Estimated by a model fitted to DFT

HfO2 in Pca21, nearest-neighbour configuration of Mn occupying one Hf site and interstitial Ni by ML-HSE06 → binding energy (positive if they attract) (Mn_Hf(-3) + Ni_i(0) → Mn_Hf–Ni_i(-3)) 1 eV
theta-Al2O3, V_O-Ni_i complex by estimated HSE06 → binding energy of the -1 complex 1.26 eV
silicon, Te_Si-Co_i pair by ML-estimated HSE06 → fixed-charge binding energy (q = +2) -0.22 eV